Learned estimates of DFT results for possibly hypothetical materials.

Er₅Nb₅Ni₂Rh₄ (space group I4mm) was studied in ML-r2SCAN meta-GGA, where its Young's modulus equals 125 GPa.
Al₃Cu₉Sr₃Zn (space group P6/mmm) was studied in ML-r2SCAN meta-GGA, where its elastic constant (C12) equals 52 GPa.
Al₃PdPt₁₂ (space group P4/mmm) was studied in ML-r2SCAN meta-GGA, where its states at the Fermi level equals 0.9 per eV per atom.
Within ML-r2SCAN meta-GGA, Ag₂GaLaMn (space group P4/nmm) is found to have a wavelength (dip in reflectance) of 453 nm.